Surrogate-model predictions

rock-salt ZrN, vacancy-assisted diffusion of substitutional Sc on Zr sites by surrogate r²SCAN → migration barrier 3.93 eV
Nb, vacancy-assisted diffusion of substitutional As on Nb sites by estimated r²SCAN → migration barrier 1.1 eV
ZnTe, vacancy-assisted diffusion of substitutional Mg on Zn sites, q = -2 by estimated r²SCAN → migration barrier 1.3 eV
rhombohedral YOF, diffusion of interstitial La, q = +3 by surrogate r²SCAN → migration barrier 2.34 eV